# Estimates from a network trained on simulations for known or invented materials (not calculations)

crystal, space group, case, theory, remark, result
monoclinic WTi2O6(110) surface, C2/c, from the bulk band edges, ML-HSE06, -, E_vac − E_VBM 5.18 eV
Sr3CaPtO6, R-3c, "(11-20) surface, from the bulk band edges", ML-r²SCAN, -, E_vac − E_VBM 3.25 eV
tetragonal ordered MgTe0.2S0.8, I4/mmm, Te(S), ML-r2SCAN with HSE06 band edges, further charges may be stable, (+1/0) CTL above the VBM 0.07 eV
In2P3N7, Cmc21, (110) surface, ML-r²SCAN, -, E_surf 1.12 J m⁻²
P4/mmm TiAlN2(001) [rock salt (100)] on Fddd Ag2SO4(001), -, -, ML-r2SCAN+rVV10, this method failed a lab check, ideal work of separation 2.01 J m⁻²
Al3Pd on amorphous ZrO2, -, -, ML-r²SCAN, a learned potential made the glass; this method failed a lab check, EWF 3.62 eV
Rh6CuIn5, Cmmm, -, ML-r²SCAN, -, electron-phonon resistivity at 300 K 6.6 μΩ-cm
tetragonal Fe2SrGa, I4/mmm, -, ML-r²SCAN, -, predicted bandgap 0.00 eV
trigonal DyH3(01-12) surface, P-3c1, -, ML-RPBE, -, ΔE_H (RPBE) -0.01 eV
CdSe, P63mc, "Te on Se's site, in the growth that favours it most", ML-r2SCAN+rVV10 with HSE06 band edges, further charges may be stable, ΔH_f (E_F = E_VBM + E_g/2) 0.12 eV
trigonal Ni12Ge5AlSi6, P3, -, ML-r²SCAN, -, predicted bandgap 0.00 eV
TeOF2, Pmmn, -, ML-HSE06+D3, -, predicted bandgap 4.85 eV
4H silicon carbide (10-10) contacted by hafnium(0001) (P63/mmc), -, -, ML-r2SCAN+rVV10 with HSE06 band edges, this method failed a lab check, n-SBH 1.52 eV
monoclinic Mg6Al12VNi3Pt2, Pm, -, ML-r²SCAN, -, incompressibility 96 GPa
Al0.5La0.5O1.29N0.14/single-layer molybdenum disulfide stack, -, -, ML-r2SCAN with hybrid band edges, a learned potential made the glass; this method failed a lab check, conduction band offset (insulator minus the semiconductor) 3.17 eV
orthorhombic NiRh6Ga5, Immm, -, ML-r²SCAN, -, formation enthalpy -0.64 eV/atom
monoclinic PdGeSe3(10-2) surface, C2/m, from the bulk band edges, ML-r2SCAN+rVV10, -, E_vac − E_VBM 5.71 eV
"indium phosphide/aluminum antimonide heterojunction, coherently strained to (001)-oriented CdSe0.75Te0.25", -, -, ML-HSE06+SOC, this method failed a lab check, VBM of the first layer relative to the second layer -0.41 eV
trigonal YMgRh2Si2, P-3m1, -, ML-r²SCAN, -, plasma energy ħω_p 5.08 eV
"Si1−xSnx (x = 0.0625)/germanium heterojunction, coherently strained to (001)-oriented Si0.875Ge0.125", -, -, ML-HSE06+SOC, this method failed a lab check, VBM of the first layer relative to the second layer -0.79 eV
"aluminum phosphide/AlAs1−xSbx (x = 0.375) heterojunction, coherently strained to (110)-oriented InAs0.5P0.5", -, -, ML-HSE06+SOC, this method failed a lab check, VBM of the first layer relative to the second layer -0.56 eV
"gallium arsenide/Al0.375Ga0.625As0.875Sb0.125 heterojunction, coherently strained to (001)-oriented GaSb", -, -, ML-HSE06+SOC, this method failed a lab check, VBM of the first layer relative to the second layer 0.11 eV
LaInO3/SrTiO3 on LaAl0.5Sc0.5O3(001), -, -, an ML model of a dielectric-dependent hybrid+SOC, this method failed a lab check, CBM of the second layer relative to the first layer -1.51 eV
vanadium phosphide/zinc telluride (001) Schottky junction, -, -, ML-r2SCAN with HSE06 band edges, this method failed a lab check, n-SBH 1.36 eV
cubic Ac3Ag3As4, I-43d, Ac(i), ML-HSE06, further charges may be stable, (+1/0) CTL above the VBM 1.02 eV
tetragonal KBa4As3O, I4/mcm, -, ML-HSE06, -, high-frequency dielectric constant 6.30
"a-Ga2O3-GeO2-SnO2-SiO2 (26.7 mol% SnO2, 21.8 mol% SiO2 and 21.2 mol% Ga2O3, balance GeO2)", -, -, ML-r2SCAN+rVV10, a learned potential made the glass, formation energy relative to the pure elements -2.00 eV/atom
monoclinic Ca2Hf4ZnInRu4, C2/m, -, ML-r²SCAN, -, predicted bandgap 0.00 eV
monoclinic NbAlZn7SO10, P2/c, -, ML-HSE06, -, predicted bandgap 2.93 eV
lead(111) bonded to magnesium silicon nitride (010) (β-NaFeO2 type), -, -, ML-r2SCAN+rVV10, this method failed a lab check, ideal work of separation 0.68 J m⁻²
LaAlCO, P21, -, ML-HSE06, -, predicted bandgap 1.82 eV
Ca2Si, Pnma, Li on Ca's site, ML-HSE06, further charges may be stable, (+1/0) CTL above the VBM 0.01 eV